Values estimated by a neural network for real and hypothetical materials (not calculations):

Within ML-r2SCAN, Ti2Ag4ThB3 (P-4m2) is found to have a v_F,rms of 3.5 ×10⁵ m/s. Within ML-r2SCAN, Zr6ScMnSb4P (Fddd) is found to have a v_F,rms of 2.6 ×10⁵ m/s. ScCoPd (I4mm) was studied in ML-r2SCAN, where its v_F,rms equals 4.3 ×10⁵ m/s. Within ML-r2SCAN, YFe2GaN (Cmcm) is found to have a v_F,rms of 2.8 ×10⁵ m/s. Within ML-r2SCAN, Y4MgAlPt2 (P-3m1) is found to have a v_F,rms of 3.7 ×10⁵ m/s. Cu3V3Cr2 (Pmm2) was studied in ML-r2SCAN, where its v_F,rms equals 2.3 ×10⁵ m/s. Within ML-r2SCAN, Cr2MnNi9 (P4/mmm) is found to have a v_F,rms of 2.4 ×10⁵ m/s. Al15V5Cr4Ru8 (P-31m) was studied in ML-r2SCAN, where its v_F,rms equals 2.4 ×10⁵ m/s. Sc9PIrO13 (Cmcm) was studied in ML-r2SCAN, where its v_F,rms equals 3.0 ×10⁵ m/s. Ta6TiAl6Pt18 (C2/m) was studied in ML-r2SCAN, where its v_F,rms equals 3.3 ×10⁵ m/s. Mn6Cu2Au (Immm) was studied in ML-r2SCAN, where its v_F,rms equals 2.8 ×10⁵ m/s. Ca3Y2Sb3O14 (C2/m) was studied in ML-r2SCAN, where its v_F,rms equals 0.9 ×10⁵ m/s. Zr11Al2Co27SnMo3 (P4/mmm) was studied in ML-r2SCAN, where its v_F,rms equals 2.1 ×10⁵ m/s. CaZn2In4Pd8 (Pmm2) was studied in ML-r2SCAN, where its v_F,rms equals 7.0 ×10⁵ m/s. Sr3ZnPt2 (Cmmm) was studied in ML-r2SCAN, where its v_F,rms equals 6.0 ×10⁵ m/s. Within ML-r2SCAN, V2MoB (Cmcm) is found to have a v_F,rms of 3.7 ×10⁵ m/s. Zr4RuNi3 (I-4) was studied in ML-r2SCAN, where its v_F,rms equals 2.6 ×10⁵ m/s. Sr2RhAuC (P4/mmm) was studied in ML-r2SCAN, where its v_F,rms equals 7.0 ×10⁵ m/s. Sc4Pd2CuAl (P4/n) was studied in ML-r2SCAN, where its v_F,rms equals 4.4 ×10⁵ m/s. MnPd8Sn2 (Immm) was studied in ML-r2SCAN, where its v_F,rms equals 5.9 ×10⁵ m/s. Within ML-r2SCAN, LuAgGa2 (Cmcm) is found to have a v_F,rms of 6.5 ×10⁵ m/s. Within ML-r2SCAN, BaSrPd2Sb2 (P-3m1) is found to have a v_F,rms of 5.4 ×10⁵ m/s. Within ML-r²SCAN+rVV10, Ba2CoSi (I4mm) is found to have a v_F,rms of 2.6 ×10⁵ m/s. Mo3Re2Tc3 (R32) was studied in ML-r2SCAN, where its v_F,rms equals 3.8 ×10⁵ m/s. BaHfTe2 (R-3m) was studied in ML-r²SCAN+rVV10, where its v_F,rms equals 4.7 ×10⁵ m/s. Al10FePd12Ru2W5 (P-6m2) was studied in ML-r2SCAN, where its v_F,rms equals 3.5 ×10⁵ m/s. Within ML-r2SCAN, Zr4Ga5Al (P4/m) is found to have a v_F,rms of 4.3 ×10⁵ m/s. Within ML-r2SCAN, Zr12Ge2Sb3 (R-3m) is found to have a v_F,rms of 2.5 ×10⁵ m/s. Within ML-r2SCAN, BaZr4Ga2 (Ima2) is found to have a v_F,rms of 2.6 ×10⁵ m/s. Within ML-r2SCAN, ScZn6CuPdAu (Cmcm) is found to have a v_F,rms of 6.5 ×10⁵ m/s. Hf3ZrC2Se2 (P3m1) was studied in ML-r2SCAN, where its v_F,rms equals 6.0 ×10⁵ m/s. Within ML-r2SCAN, Ti2Zr3TaN6 (C2/m) is found to have a v_F,rms of 7.7 ×10⁵ m/s.